Q: What does ML-r2SCAN+rVV10 give for melt-quenched amorphous Lu0.78Nb0.22O0.672N0.699 (remark: a learned potential made the glass)?
A: The Young's modulus E is 123 GPa.

Q: What does ML-r2SCAN with HSE06 band edges give for As replacing S in SiS2 (space group No. 14) (remark: further charges may be stable)?
A: The E(+1/0) - E_VBM is 1.0 eV.

Q: What does an ML model of the study of adsorption in HSE06 (starting from r2SCAN+rVV10's structures) give for the (211) surface of CaLa2Se4 (space group Fd-3m)?
A: The Ead of O using HSE06 is 0.4 eV.

Task: estimate the ML-r2SCAN+rVV10 result for melt-quenched amorphous In51As21P5Te23 (remark: a learned potential made the glass).
Answer: formation energy E_f -0.2 eV atom⁻¹

Task: estimate the ML-DFT (r2SCAN) result for FeIn15O24 (space group R-3).
Answer: rigidity modulus 69 GPa

Q: What does ML-DFT (r2SCAN) give for Ca2Ag2SSeF2 (space group No. 99)?
A: The low-frequency dielectric constant is 19.

Q: What does ML-DFT-PBEsol give for Ca2ZrNbIr4 (1 1 0) (space group No. 7)?
A: The work function is 3.1 eV.

Task: estimate the ML-r2SCAN+rVV10 with HSE06 band edges result for F-43m AlP(110) on Fm-3m BaO(100).
Answer: band offset VBM(AlP) − VBM(BaO) 0.9 eV

Task: estimate the ML-DFT (r2SCAN) result for Mg2BiTaO6 (space group R3).
Answer: optical permittivity ε_opt 4.7

Q: What does ML-r2SCAN+rVV10 give for N13H8F2O (space group No. 15)?
A: The ΔEf is -0.2 eV atom⁻¹.

Task: estimate the ML-r2SCAN+rVV10 result for Sr5Sb3 (10-12) (space group No. 193).
Answer: work function 3.0 eV

Task: estimate the ML-DFT (r2SCAN) result for H replacing Si in SiO2 (space group No. 154) (remark: further charges may be stable).
Answer: E(0/−1) - E_VBM 3.2 eV